Machine-learning estimates, not calculations

estimated r2SCAN+rVV10 run on hexagonal AuSn(10-10)/cubic LaPd3(100) finished: work of separation W_sep = 2.6 J/m²
estimated r2SCAN+rVV10 run on Cu3Au-type NbIr3(111)/full-Heusler Co2FeAl(110) finished: work of separation W_sep = 4.73 J/m²
estimated r2SCAN+rVV10 run on tetragonal ZnF2(101)/orthorhombic AlTaO4(001) finished: work of separation W_sep = 2.16 J/m²
estimated r2SCAN+rVV10 run on Au(001) on MgWO4(−111) (wolframite structure) (remark: this method failed a lab check: a work of adhesion's change between two substrates) finished: work of separation W_sep = 0.56 J/m²
estimated r2SCAN+rVV10 run on Pnma Ir2Si(001) on Fm-3m VH2(111) finished: work of separation W_sep = 2.75 J/m²
estimated r2SCAN+rVV10 run on Ru(0001) on NiGe(210) (MnP structure) (remark: this method has passed no lab check, and failed one on pairs that react) finished: work of separation W_sep = 3.43 J/m²
estimated r2SCAN+rVV10 run on orthorhombic WTe2(001)/tetragonal AuI(001) (remark: this method failed a lab check: work of separation) finished: work of separation W_sep = 0.22 J/m²
estimated r2SCAN+rVV10 run on orthorhombic RuAs2(001)/tetragonal Sr2TiO4(110) finished: work of separation W_sep = 1 J/m²
estimated r2SCAN+rVV10 run on Fm-3m ZrN(100) on Pm-3m NdHg(110) finished: work of separation W_sep = 1.75 J/m²
estimated r2SCAN+rVV10 run on I4/mcm Hf2Si(101) on I-42m NiSi3P4(100) (remark: this method failed a lab check: work of separation) finished: work of separation W_sep = 3.31 J/m²
estimated r2SCAN+rVV10 run on cubic LaSe(100)/B2 LiTl(100) finished: work of separation W_sep = 0.95 J/m²
estimated r2SCAN+rVV10 run on tetragonal TiGa3(101)/chalcopyrite AgAlTe2(110) (remark: this method failed a lab check: work of separation) finished: work of separation W_sep = 1.27 J/m²
estimated r2SCAN+rVV10 run on cubic RbCl(100)/trigonal SrSb2O6(10-12) finished: work of separation W_sep = 0.48 J/m²
estimated r2SCAN+rVV10 run on orthorhombic Nb3B4(001)/monoclinic HfO2(11-1) (remark: this method failed a lab check: work of separation) finished: work of separation W_sep = 2.26 J/m²
estimated r2SCAN+rVV10 run on Al3Sc(111) on Mo2N(001) (anti-anatase structure) (remark: this method has passed no lab check, and failed one on pairs that react) finished: work of separation W_sep = 3.06 J/m²
estimated r2SCAN+rVV10 run on cubic ScPt(111)/Cu3Au-type HfIr3(110) finished: work of separation W_sep = 4.84 J/m²
estimated r2SCAN+rVV10 run on orthorhombic Pt2Ge3(100)/tetragonal GeO2(110) (remark: this method failed a lab check: work of separation) finished: work of separation W_sep = 1.27 J/m²
estimated r2SCAN+rVV10 run on Pm-3m MgAg(100) on Pnma BaCl2(001) (remark: this method failed a lab check: work of separation) finished: work of separation W_sep = 0.43 J/m²
estimated r2SCAN+rVV10 run on cubic MgAu(111)/hexagonal close-packed Os(0001) finished: work of separation W_sep = 3.01 J/m²
estimated r2SCAN+rVV10 run on cubic TiW(110) [bcc (110)]/cubic HfN(100) finished: work of separation W_sep = 2.86 J/m²
estimated r2SCAN+rVV10 run on tetragonal NbP(101)/tetragonal AlInAs2(100) [zincblende (110)] (remark: this method failed a lab check: work of separation) finished: work of separation W_sep = 2.05 J/m²
estimated r2SCAN+rVV10 run on cubic HoTl(111)/rutile-type IrO2(110) finished: work of separation W_sep = 4.5 J/m²
estimated r2SCAN+rVV10 run on Im-3m Nb(100) on I4/mcm Ir3Si(001) finished: work of separation W_sep = 5.56 J/m²
estimated r2SCAN+rVV10 run on P63/mmc Lu(0001) on P63/mmc WS2(0001) (remark: this method failed a lab check: work of separation) finished: work of separation W_sep = 1.69 J/m²
estimated r2SCAN+rVV10 run on Fm-3m K2S(110) on F-43m AlSb(110) finished: work of separation W_sep = 0.56 J/m²
estimated r2SCAN+rVV10 run on cubic ScSb(100)/hexagonal NbN(10-12) finished: work of separation W_sep = 3.09 J/m²
estimated r2SCAN+rVV10 run on Pm-3m VIr3(110) on Pna21 MgSiN2(010) (remark: this method failed a lab check: work of separation) finished: work of separation W_sep = 2.57 J/m²
estimated r2SCAN+rVV10 run on Fm-3m Rb2Te(110) on Cmcm Al2TiO5(010) finished: work of separation W_sep = 0.52 J/m²
estimated r2SCAN+rVV10 run on I41/amd LuVO4(100) on Immm CsS(011) finished: work of separation W_sep = 0.36 J/m²
estimated r2SCAN+rVV10 run on tetragonal BaWO4(001)/cubic YN(100) finished: work of separation W_sep = 0.79 J/m²
estimated r2SCAN+rVV10 run on Pt(111) on LaPO4(001) (monazite structure) (remark: this method failed a lab check: a work of adhesion's change between two substrates) finished: work of separation W_sep = 0.87 J/m²
estimated r2SCAN+rVV10 run on Pu2C3-type Y2C3(110)/B2 TbZn(110) finished: work of separation W_sep = 2.18 J/m²